Estimates only: a machine-learned model predicted what each named method would give, and no value below is a calculation or measurement. Some random noise has been added.

The ML-predicted DFT (r2SCAN) functional places the relaxed work of adhesion for titanium nitride (001) on Al-terminated Ti2AlC(0001) with an amount of O equivalent to 0.55 ML where the two meet (remark: not checked against measurements) at about 0.3 J m-2.
The interfacial work of separation (both surfaces relaxed, impurity retained by the one that binds it more strongly) obtained with ML-predicted r2SCAN+rVV10 for a film of tungsten(110) on iridium oxide (100) with 0.58 ML of Mg at the interface (remark: this method has passed no lab check, and failed one on pairs that react) is about 3.3 J m-2.
For one Co atom in an interstitial position placed at the hafnium (hcp)-on-silicon(110) interface (remark: an idealized interface), we find the ML-predicted DFT (r2SCAN) interface segregation energy to be -2.2 eV.
Modelling molybdenum(110) deposited over 1/3 ML of C on tetragonal zirconia-structured zirconia(001) (remark: not checked against measurements) with ML-predicted DFT (r2SCAN), one finds that the relaxed adhesion energy (work per area to split the interface, minimized over which surface keeps the impurity) is 0.93 J m-2.
The ML-predicted hybrid DFT (HSE06) functional places the stepwise interstitial binding energy for one Mn atom in an interstitial position trapped by a vacancy with two Si on neighbouring lattice sites in diamond-cubic Ge (Fd-3m, cubic) (remark: all defects neutral) at 4.4 eV.
If you need the relaxed film-substrate work of separation for a film of scandium(0001) on ditungsten carbide (111) with S at an areal density of 6.1 nm^-2 at the interface (remark: this method has passed no lab check, and failed one on pairs that react), ML-predicted r2SCAN+rVV10 gives 3.4 J m-2.
Q: What is the ML-predicted DFT (r2SCAN) best-site segregation energy for the Mo_i defect at an interface site in the hafnium digermanide/silicon(110) stack (remark: an idealized interface)? A: about -1.8 eV.
Entry for a Ba$_\text{Si}$-Mn$_\text{Si}$ pair in zinc-blende SiGe (F$\bar{4}$3m, atomically ordered alloy): ML-predicted hybrid DFT (HSE06) complex binding energy (neutral pair from neutral constituents, energy released on pairing) = 0.8 eV.
Based on ML-predicted hybrid DFT (HSE06), the binding energy Eb for neutral pair from neutral constituents (energy cost of separating the pair) for Ptᵢ–Pdᵢ in beta-Ga₂O₃ (C2/m, No. 12) is estimated at about 2.0 eV.
When Mg on a host lattice site at the Si3Ge(001) face beneath a layer of amorphous hafnium oxide (remark: an idealized interface; a learned potential made the glass) is treated with ML-predicted DFT (r2SCAN), the best-site segregation energy (interface minus semiconductor interior) is -1.2 eV.
